# Learned estimates of DFT results for real and hypothetical materials (not first-principles results)

Ca₂CdMgS₅Sr (P1̄, #2) was studied in ML-r2SCAN+rVV10, where its m_e* equals 0.49 m_0.
Within ML-r²SCAN, TlAlO(TeO4)2 (P212121) is found to have a m_e* of 0.42 m_0.
Within ML-r²SCAN, B₂₂P₃Se₄ (P3̄m1, #164) is found to have a m_e* of 0.65 m_0.
Within ML-r2SCAN+rVV10, BrCaSeTl (R3m, #160) is found to have a m_e* of 0.82 m_0.